Approximate values from a learned model for materials that may not exist (not first-principles results)

* InAsO3 in Pnma: ML-HSE06 predicted energy band gap 3.35 eV